Machine-learning estimates, not calculations

Q: What does estimated r²SCAN+rVV10 give for La(111) on VSi2(0001) (C40 structure) (remark: this method has passed no lab check, and failed one on pairs that react)?
A: The work of separation W_sep is 2.77 J m⁻².

Q: What does estimated r²SCAN+rVV10 give for orthorhombic Sr3P4(010) on a tetragonal BaZrN2(001) substrate?
A: The work of separation W_sep is 0.65 J m⁻².

Q: What does estimated r²SCAN+rVV10 give for Pm-3m Ca3SnO(110) on P2/c MgWO4(010)?
A: The work of separation W_sep is 0.81 J m⁻².

Q: What does estimated r²SCAN+rVV10 give for Pm-3m Cu3Au(100) on Cmcm HfGe2(010)?
A: The work of separation W_sep is 3.51 J m⁻².

Q: What does estimated r²SCAN+rVV10 give for Fm-3m VN(100) on Pnma AlO2H(100) (remark: this method failed a lab check: work of separation)?
A: The work of separation W_sep is 0.67 J m⁻².

Q: What does estimated r²SCAN+rVV10 give for Fm-3m Pt(100) on F-43m InSb(110) (remark: this method failed a lab check: work of separation)?
A: The work of separation W_sep is 3.12 J m⁻².

Task: estimate the estimated r²SCAN+rVV10 result for Ti(0001) on ThO2(111) (fluorite structure) (remark: this method failed a lab check: a work of adhesion's change between two substrates).
Answer: work of separation W_sep 1.86 J m⁻²

Task: estimate the estimated r²SCAN+rVV10 result for orthorhombic Pt2Ge3(100) on a bcc Cs(110) substrate.
Answer: work of separation W_sep 1.09 J m⁻²